Surrogate-model predictions

IrSi(010) (Pnma)/MoS2(0001) (R3m) | ML-r2SCAN+rVV10 (remark: this method failed a lab check: work of separation) | ideal work of separation: 1.48 J m-2
V3B2(110) (P4/mbm)/YB6(110) (Pm-3m) | ML-r2SCAN+rVV10 | ideal work of separation: 4.81 J m-2
NbRh3(110) (Pm-3m)/YMg(110) (Pm-3m) | ML-r2SCAN+rVV10 | ideal work of separation: 4.51 J m-2
NbSe2(0001) (P63/mmc)/YB12(111) (Fm-3m) | ML-r2SCAN+rVV10 | ideal work of separation: 1.13 J m-2
Sr2Nb5O9(001) (P4/mmm)/Ba2In2O5(100) (Ima2) | ML-r2SCAN+rVV10 (remark: this method failed a lab check: work of separation) | ideal work of separation: 2.04 J m-2
Pm-3m NbRh3(100) on Fm-3m PbS(100) | ML-r2SCAN+rVV10 (remark: this method failed a lab check: work of separation) | ideal work of separation: 2.29 J m-2
P4/mbm Ta3B2(111) on Pnma MgB4(001) | ML-r2SCAN+rVV10 (remark: this method failed a lab check: work of separation) | ideal work of separation: 5.12 J m-2
P42/mnm IrO2(110) on Pnnm CrB4(100) | ML-r2SCAN+rVV10 | ideal work of separation: 3.83 J m-2
Ta(110) (Im-3m)/CuInTe2(110) (I-42d) | ML-r2SCAN+rVV10 (remark: this method failed a lab check: work of separation) | ideal work of separation: 2.33 J m-2
Zr(0001)/MgO(001) interface | ML-r2SCAN+rVV10 (remark: this method failed a lab check: a work of adhesion's change between two substrates) | ideal work of separation: 1.31 J m-2
Re(0001)/Y2Si2O7(111) interface | ML-r2SCAN+rVV10 (remark: this method failed a lab check: a work of adhesion's change between two substrates) | ideal work of separation: 1.01 J m-2
GaSe(0001) (P63/mmc)/SnO2(100) (P42/mnm) | ML-r2SCAN+rVV10 | ideal work of separation: 0.33 J m-2